Q: What does ML-r2SCAN+U give for MgO3Ti [R3c]?
A: The vibrational free energy (100 K) is 73.8 meV/atom.